Calculated results with some random noise added

crystal & symmetry & system & method & remark & result \\
\hline
Si & - & Se_Si–Niᵢ complex & approximate HSE06 & - & association energy for Fermi energy at the valence band edge (positive if bound) -0.12 eV \\
monoclinic HfO₂ & P2₁/c & N_O–Hᵢ complex & approximate HSE06 & the host may rearrange around N_O–H_i(+6); N_O–H_i(+6) may not be converged; N_O(+5) may not be converged & association energy for (N_O–Hᵢ)⁺⁶ formed from N_O⁺⁵ + Hᵢ⁺¹ (positive if bound) -0.98 eV \\
wurtzite GaN & P63mc & Cd on Ga's site next to a vacancy of Ga & approximate HSE06 & Cd_Ga–v_Ga(+1) can rearrange into a lower defect; the host may rearrange around Cd_Ga–v_Ga(+1); Cd_Ga–v_Ga can rearrange into a lower defect & association energy for (Cd_Ga–V_Ga)⁺¹ formed from Cd_Ga⁰ + V_Ga⁺¹ (positive if bound) 1.31 eV \\
alpha-Al₂O₃ & R3̄c & Ge_Al–Oᵢ complex & approximate HSE06 & - & (-1/+1) transition level above the valence band 3.72 eV \\
hexagonal BN & - & Mg_B–V_B complex & approximate HSE06 & Mg_B–v_B(-1) has rearranged away from the named sites; Mg_B–v_B(-2) may not be converged; Mg_B–v_B can rearrange into a lower defect & (-2/-1) double acceptor level above the valence band 3.35 eV \\
fluorite-type CaF₂ & - & Nᵢ migration, +1 charge state, unpaired electrons: 2 & approximate r²SCAN & - & E_m (3D) 0.22 eV \\
cuprite (Cu₂O) & - & Hᵢ–Hᵢ complex & approximate HSE06 & the host may rearrange around H_i–H_i(-2); the host may rearrange around H_i(-1) & association energy for (Hᵢ–Hᵢ)⁻² formed from Hᵢ⁻¹ + Hᵢ⁻¹ (positive if bound) 0.36 eV \\
hexagonal La₂O₃ & - & Ruᵢ migration, +2 charge state & approximate r²SCAN & If the spin changes on the way, to 2 unpaired electrons, the barrier in r2SCAN could be as low as 2.71 eV; If the spin changes on the way, to 2 unpaired electrons, the barrier in HSE06 could be as low as 2.69 eV & migration barrier in the (0 0 1) plane 3.5 eV \\
monoclinic ZrO₂ & P2₁/c & La_Zr–Y_Zr complex & approximate HSE06 & the host may rearrange around La_Zr–Y_Zr(+1) & (0/+1) donor level above the valence band 0.5 eV \\
4H-SiC & - & S_C–V_C complex & approximate HSE06 & S_C–v_C(+4) may not be converged & association energy for (S_C–V_C)⁺⁴ formed from S_C⁺² + V_C⁺² (positive if bound) -1.43 eV \\
beta-Ga₂O₃ & - & Zr_Ga–Oᵢ complex & approximate HSE06 & - & association energy for (Zr_Ga–Oᵢ)⁺¹ formed from Zr_Ga⁺¹ + Oᵢ⁰ (positive if bound) 0.12 eV \\
β-Si₃N₄ & - & Mg_Si–Si_N complex & approximate HSE06 & - & (+1/+3) transition level above the valence band 2.01 eV \\
AlN (aluminum nitride) & - & B_Al–B_Al complex & approximate HSE06 & - & (0/+1) donor level below the conduction band 4.53 eV \\
orthorhombic Si₂N₂O & - & Mgᵢ migration, +2 charge state & approximate r²SCAN & - & migration barrier along [0 0 1] 0.48 eV \\
InGaZnO₄ (indium gallium zinc oxide) & P2/m & N_O–W_In complex, ordered alloy phase & approximate HSE06 & - & (+1/+2) double donor level above the valence band 2.82 eV \\
orthorhombic YF₃ & - & Znᵢ migration, +2 charge state & approximate r²SCAN & - & migration barrier along [0 1 0] 0.59 eV \\